* Au₅AgIn₄ (P4/mmm): ML-r²SCAN elastic stiffness constant C12 92 GPa
* MnSiSe₃ (P1̄): ML-r2SCAN+rVV10 shifted to the HSE06 gap estimated absorption edge offset above Eg 0.227 eV